Learned estimates of DFT results for possibly hypothetical materials (not simulated directly)

ML-r2SCAN meta-GGA run on La3HfPt4NiBi3 (space group C222) finished: shear modulus = 36.6 GPa